Ir(111) on top of YOF(0001) by ML-r2SCAN+rVV10 with HSE06 band edges -> φ_Bn 4.0 eV